Approximate values from a learned model for possibly hypothetical materials (not simulated directly)

amorphous SiAlTaOx (Si:Al:Ta = 42:34:24) was studied in ML-HSE (remark: a learned potential made the glass), where its predicted bandgap with tail states equals 4.96 eV. amorphous SiLaSrOx (Si:La:Sr = 71:20:9) was studied in ML-HSE (remark: a learned potential made the glass), where its predicted bandgap with tail states equals 5.73 eV. Within ML-r²SCAN, amorphous AlMgLaSiOx (Al:Mg:La:Si = 70:13:11:6) (remark: a learned potential made the glass) is found to have a predicted bandgap with tail states of 4.08 eV. Within ML-HSE, amorphous Si-Al-O-N (cation ratio Si:Al = 64:36, N/(N+O) = 0.09) (remark: a learned potential made the glass) is found to have a predicted bandgap with tail states of 5.07 eV. amorphous Si93Sc7 oxide was studied in ML-HSE (remark: a learned potential made the glass), where its predicted bandgap with tail states equals 6.24 eV. amorphous Sb28Ge4Se50Te18 was studied in ML-r²SCAN+D3 (remark: a learned potential made the glass), where its predicted band gap (tail states excluded) equals 1.20 eV. Within ML-HSE, amorphous Sb9Si12Te59Se20 (remark: a learned potential made the glass) is found to have a predicted band gap (tail states excluded) of 1.48 eV. Within ML-HSE, amorphous Al59As27Ta14 oxide (remark: a learned potential made the glass) is found to have a predicted bandgap with tail states of 4.95 eV.